ML estimates for possibly hypothetical materials (not calculations).

SrAl12O19 in P63mc by ML-HSE => ion-clamped dielectric constant 3.04
tetragonal Ca₂La₈Ge₃N₅ in I4/mmm by ML-r²SCAN+rVV10 => formation energy per atom -1.26 eV per atom
orthorhombic LiY₂CuSe₄ in Pmn2₁ by ML-HSE => ion-clamped dielectric constant 6.10
amorphous Hf₀.₆₃Fe₀.₂₃P₀.₁₄ by ML-r²SCAN (remark: a learned potential made the glass; the modulus is about 15% above a fully relaxed glass's) => Young's modulus 113 GPa
orthorhombic Th₂Se₅ in Pbcn, tellurium incorporated on the thorium sublattice (Te_Th), in the growth that favours it most by ML-r²SCAN with HSE06 band edges (remark: further charges may be stable) => defect formation energy with E_F halfway between the VBM and CBM 1.47 eV
In₀.₅₆₂₅Al₀.₄₃₇₅As₀.₀₆₂₅P₀.₉₃₇₅/InₓGa₁₋ₓAs (x = 0.625) heterojunction on a (110) InP substrate by ML-HSE06 + spin-orbit coupling (remark: this method failed a lab check) => band offset VBM(In₀.₅₆₂₅Al₀.₄₃₇₅As₀.₀₆₂₅P₀.₉₃₇₅) − VBM(In₀.₆₂₅Ga₀.₃₇₅As) -0.56 eV
tetragonal PtAu₂Zn in P4/mmm, (Zn_Pt + Pt_Zn) defect complex, charge: 0 by ML-r²SCAN => close anti-site pair energy 0.77 eV
amorphous Ga₀.₁₅Si₀.₅₅As₀.₀₄S₀.₂₆ by ML-r²SCAN+D3 (remark: a learned potential made the glass) => formation energy per atom -0.35 eV per atom
hexagonal LaGa₂ (0001) covered by cubic ZrN (100) by ML-r²SCAN+rVV10 (remark: this method failed a lab check) => work of separation W_sep 1.95 J/m^2
Ru (0001)/OsB₂ (210) (ruthenium diboride structure) by ML-r²SCAN+rVV10 (remark: this method failed a lab check) => work of separation W_sep 4.19 J/m^2
hexagonal Ba₆PdSb₂(202̄1) in P6̄2m by ML-r²SCAN => N adsorption energy (r2SCAN) -1.25 eV
amorphous Ag67Zr18W15 oxide by ML-r²SCAN (remark: a learned potential made the glass) => static relative permittivity 18.9